Estimates for ideal, clean interfaces

We ran ML-r2SCAN+rVV10 on a hexagonal NbN (10-11)/rhombohedral NaInS<sub>2</sub> (10-11) stack (remark: this method failed a lab check: work of separation) and found that its work of separation is 1.91 J/m².
We ran ML-r2SCAN+rVV10 on V (110)/SiO<sub>2</sub> (0001) (quartz structure) (remark: this method failed a lab check: a work of adhesion's change between two substrates) and found that its work of separation is 0.31 J/m².
When an orthorhombic BaPbO<sub>3</sub> (121)/orthorhombic K<sub>2</sub>PtS<sub>2</sub> (011) stack is calculated with ML-r2SCAN+rVV10, the work of separation is 0.61 J/m².
When a tetragonal CuInS<sub>2</sub> (110)/orthorhombic Bi<sub>2</sub>SiO<sub>5</sub> (110) stack is calculated with ML-r2SCAN+rVV10, the work of separation is 0.99 J/m².